Compound & Symmetry & Theory & Remark & Highest-frequency Γ mode without LO–TO splitting [cm⁻¹] \\
\hline
tetragonal MgAsO₃ & P4₂/nnm, No. 134 & ML-r2SCAN+U & without LO-TO splitting & 892 \\